Approximate values from a learned model for possibly hypothetical materials

With ML-HSE06, we obtain for BaSrLaNbO6 (space group P-1) an E_form of -3.11 eV/atom.